These calculated values have been blurred a little, so none is exact

hexagonal La2O3, single Ge atom replacing La and Zr substituting for La side by side
functional: approximate HSE06
remark: Ge_La–Zr_La(0) has rearranged away from the named sites; the host may rearrange around Ge_La–Zr_La(0)
transition level below conduction band (0/-2): 0.68 eV

wurtzite AlN, single C atom replacing N adjacent to substitutional Y on the Al site
functional: approximate HSE06
remark: C_N–Y_Al(+4) may not be converged
transition level below conduction band (+4/+3): 5.38 eV

sinoite (Si2N2O), N on O's site next to a vacancy of O
functional: approximate HSE06
remark: at or just beyond a band edge in HSE06
CBM-referenced depth of ε(-2/-3): -0.21 eV

4H-SiC, single As atom replacing Si directly beside an extra F atom between lattice sites
functional: approximate HSE06
+2/0 thermodynamic level below the CBM: 2.89 eV

wurtzite ZnO, complex of Li on the Zn site and Sn on the Zn site
functional: approximate HSE06
remark: at or just beyond a band edge in HSE06
depth of the +1/0 level below the CBM: -0.93 eV

HfZrO4 in Pc, substitutional F on the O sublattice next to Y at a Hf site, an ordered alloy
functional: approximate HSE06
transition level below conduction band (+1/0): 4.99 eV

wurtzite GaN, complex of Li occupying one Ga site and the F interstitial at nearest-neighbour separation
functional: approximate HSE06
remark: Li_Ga–F_i can rearrange into a lower defect
E_C − ε(-1/-2): 0.89 eV